Estimates, from a fitted model

For each compound: ML-estimated band gap energy [eV]; ML-estimated Debye temperature [K]
Ba2Bi0.05In0.95SbS5 = 2.38, 227
CoTi2S2(PS4)2 (P21/c) = 1.35, 266
Ba₀.₀₉Sr₂.₉₁Se₃ClO₈ = 4.48, 293
EuFe₂.₉₇Al₀.₀₃B₄O₁₂ = 2.39, 537
YRhO₃ = 1.83, 472
CrSeClO3 = 2.49, 332
Ga₂SiPb₀.₉Bi₀.₁Se₆ = 2.08, 192
TlReSe₄ = 0.97, 139
YOI₀.₈Cl₀.₂ = 4.72, 233
As₀.₃P₀.₇ = 0.18, 272
Lu₃Nb₃Co₂P₂O₂₀ = 2.58, 422
BaSr3S4 = 4.00, 294
LiCuIn₂Te₄ = 1.22, 187
In₂GeTe₂.₇S₀.₃ = 0.77, 169
KFe₀.₂₅Co₀.₇₅O₂ = 1.49, 349
La₁.₃₄Bi₀.₆₆S₃ = 1.39, 259
GaSe₃ = 1.75, 195
In₂La₃S₇I = 2.34, 245
Cs5Nd6Dy2Ag9S19 = 2.33, 222
cubic Ba₀.₃Sr₀.₇O (Fm-3m, #225) = 4.88, 366
LiFe₀.₀₅Eu₀.₉₅AsS₃ = 1.74, 254
Er₂S₂.₉Se₀.₁O₁₂ = 6.36, 343
BaSb1.84As0.16 = 0.35, 183
NaAgSeS3 = 2.09, 192